Estimated by a model fitted to DFT

At the surrogate r²SCAN+rVV10 level, a film of MnPS$_3$(001) on MgO$_2$H$_2$(0001) shows a work of separation (WoS) of 0.26 J/m2.

According to surrogate r²SCAN+rVV10, a film of Ni$_3$Se$_2$(10$\bar{1}$1) on Hf$_3$Te$_2$(001) has a work of separation (WoS) of 0.41 J/m2.

According to surrogate r²SCAN+rVV10, a film of Th(100) on Ru(10$\bar{1}$1) has a work of separation (WoS) of 4.28 J/m2.

According to surrogate r²SCAN+rVV10, a film of TaB$_2$(10$\bar{1}$2) on V(110) has a work of separation (WoS) of 5.81 J/m2.

According to surrogate r²SCAN+rVV10, a film of Pt$_3$Te$_4$(0001) on Te$_2$O$_5$(100) (remark: this method failed a lab check: work of separation) has a work of separation (WoS) of 0.68 J/m2.

At the surrogate r²SCAN+rVV10 level, the NaCl(110) (rock salt type)/Pt(001) interface (remark: this method failed a lab check: a work of adhesion's change between two substrates) shows an interfacial cleavage energy of 0.73 J/m2.

According to surrogate r²SCAN+rVV10, Fm-3m Ac(110) on I41/amd Sn(101) has a work of separation (WoS) of 2.18 J/m2.

At the surrogate r²SCAN+rVV10 level, Fm-3m Mg2Ge(110) on R-3 ScCl3(0001) shows a work of separation (WoS) of 0.18 J/m2.

At the surrogate r²SCAN+rVV10 level, Fm-3m InTe(100) on I41/amd WB(001) shows a work of separation (WoS) of 1.52 J/m2.

According to surrogate r²SCAN+rVV10, a film of Pt$_2$Ge$_3$(100) on MgGeP$_2$(110) (remark: this method failed a lab check: work of separation) has a work of separation (WoS) of 1.69 J/m2.

At the surrogate r²SCAN+rVV10 level, a film of PtTe$_2$(0001) on RbLuS$_2$(0001) (remark: this method failed a lab check: work of separation) shows a work of separation (WoS) of 0.29 J/m2.

At the surrogate r²SCAN+rVV10 level, a film of FeCo(110) on TaNi$_2$(110) shows a work of separation (WoS) of 4.67 J/m2.

According to surrogate r²SCAN+rVV10, a film of ZrN(100) on PdCu$_3$(100) has a work of separation (WoS) of 2.54 J/m2.

At the surrogate r²SCAN+rVV10 level, a film of Ta$_2$Ni(211) on Au(110) shows a work of separation (WoS) of 3.84 J/m2.

According to surrogate r²SCAN+rVV10, a film of Mo$_3$Si(111) on rhombohedral InSe(0001) (remark: this method failed a lab check: work of separation) has a work of separation (WoS) of 1.88 J/m2.

According to surrogate r²SCAN+rVV10, a film of MoN(11$\bar{2}$0) on Hf(0001) has a work of separation (WoS) of 4.85 J/m2.

According to surrogate r²SCAN+rVV10, a film of Au(111) on Rb$_2$P$_3$(111) (remark: this method failed a lab check: work of separation) has a work of separation (WoS) of 0.86 J/m2.

At the surrogate r²SCAN+rVV10 level, a film of V$_2$AlC(0001) on MnGa(001) shows a work of separation (WoS) of 4.74 J/m2.

According to surrogate r²SCAN+rVV10, a film of InBi(001) on Ta$_2$Se(001) has a work of separation (WoS) of 0.43 J/m2.

At the surrogate r²SCAN+rVV10 level, a film of PdCoO$_2$(01$\bar{1}$5) on HfSiO$_4$(101) (remark: this method failed a lab check: work of separation) shows a work of separation (WoS) of 1.41 J/m2.

According to surrogate r²SCAN+rVV10, a film of Ir(100) on CaBr$_2$(100) (remark: this method failed a lab check: work of separation) has a work of separation (WoS) of 0.86 J/m2.

At the surrogate r²SCAN+rVV10 level, I4/m Zr5Te4(110) on Cmm2 V2MoO8(010) (remark: this method failed a lab check: work of separation) shows a work of separation (WoS) of 2.97 J/m2.

At the surrogate r²SCAN+rVV10 level, W(110) on BeO(11−20) (wurtzite structure) (remark: this method failed a lab check: a work of adhesion's change between two substrates) shows an interfacial cleavage energy of 1.37 J/m2.

At the surrogate r²SCAN+rVV10 level, a film of MgSb$_2$O$_6$(001) on MgBr$_2$(0001) shows a work of separation (WoS) of 0.27 J/m2.

At the surrogate r²SCAN+rVV10 level, I4/mcm W2B(101) on Pnnm CrB4(100) shows a work of separation (WoS) of 5.31 J/m2.

At the surrogate r²SCAN+rVV10 level, the NbN(001) (rock salt type)/Pt(111) interface (remark: this method has passed no lab check, and failed one on pairs that react) shows an interfacial cleavage energy of 3.5 J/m2.

At the surrogate r²SCAN+rVV10 level, a film of NiMnSb(110) on TiO$_2$(110) (P4$_2$/mnm) (remark: this method failed a lab check: work of separation) shows a work of separation (WoS) of 1.15 J/m2.

At the surrogate r²SCAN+rVV10 level, a film of YbPd(110) on Ba$_4$Ta$_2$O$_9$(10$\bar{1}$0) (remark: this method failed a lab check: work of separation) shows a work of separation (WoS) of 0.88 J/m2.

According to surrogate r²SCAN+rVV10, a film of Ti(0001) on Ru$_4$Si$_3$(001) has a work of separation (WoS) of 5.2 J/m2.

At the surrogate r²SCAN+rVV10 level, P63/mmc AlTi4N3(0001) on P6/mmm ZrB2(10-11) shows a work of separation (WoS) of 4.14 J/m2.

According to surrogate r²SCAN+rVV10, a film of TbAs(100) on Zr$_2$Si(001) has a work of separation (WoS) of 2.56 J/m2.

According to surrogate r²SCAN+rVV10, a film of SrGa$_4$(112) on LaMg(100) has a work of separation (WoS) of 1.81 J/m2.